Machine-learning estimates for materials that may not exist (not calculations).

- YB₁₂/AlAs(001): ML-DFT (r2SCAN) interfacial energy per unit area (γ_int) 1.72 J m-2
- RhO₂/InAlAs₂(001): ML-DFT (r2SCAN) interfacial energy per unit area (γ_int) -4.57 J m-2
- YNi/Ge(111): ML-DFT (r2SCAN) interfacial energy per unit area (γ_int) -1.18 J m-2
- Er₃Si₅/GaP(110): ML-DFT (r2SCAN) interfacial energy per unit area (γ_int) -0.09 J m-2
- TaRh₃/BAs(110): ML-DFT (r2SCAN) interfacial energy per unit area (γ_int) 1.25 J m-2
- HfIr₃/InAlAs₂(110): ML-DFT (r2SCAN) interfacial energy per unit area (γ_int) 0.82 J m-2
- PdSb/α-Ga₂O₃(112̄0): ML-DFT (r2SCAN) interfacial energy per unit area (γ_int) 1.57 J m-2
- VH₂/ZnTe(001): ML-DFT (r2SCAN) interfacial energy per unit area (γ_int) 1.17 J m-2